At the ML-DFT (r2SCAN) level, SrZn4Rh2 (space group P42/mnm) shows an imaginary part of the interband dielectric function at 1.5 eV of 24.4. At the ML-r2SCAN+rVV10 level, hexagonal K3As(0001) covered by 3C-Ag(100) shows a smallest cross-interface atomic separation of 2.80 Å. At the ML-DFT (r2SCAN) level, RbAu(SeO4)2 (space group P-1) (T = 300 K) shows a phonon frequency at which cumulative κ_lat reaches 50% of the total of 48.9 cm^-1. According to ML-DFT (r2SCAN), La7Al2FeSn2Ru2 (space group P4/nmm) has a specific heat at constant volume at 298 K of 0.224 J/g·K.